Q: What does ML-r²SCAN give for Ca2Rh4P3Sb [#115]?
A: The reflectance (650 nm) is 57 %.

Task: estimate the ML-r²SCAN result for Sr2Ni3PdSb4 [#115].
Answer: reflectance (650 nm) 50 %

Q: What does ML-r²SCAN give for Ti3Ta2B6 [#65]?
A: The reflectance (650 nm) is 50 %.

Q: What does ML-r²SCAN give for Ti3Mo2Zn [#65]?
A: The reflectance (650 nm) is 58 %.

Q: What does ML-r²SCAN give for Nd3Pt4Sc4 [#71]?
A: The reflectance (650 nm) is 55 %.

Task: estimate the ML-r²SCAN result for Ag15Ir4Pd12Pt2 [P4/mmm].
Answer: reflectance (650 nm) 68 %

Q: What does ML-r²SCAN+rVV10 give for Sr2Ag3RhBi4 [#115]?
A: The reflectance (650 nm) is 49 %.

Q: What does ML-r²SCAN+rVV10 give for Y4SbAs3 [#47]?
A: The reflectance (650 nm) is 37 %.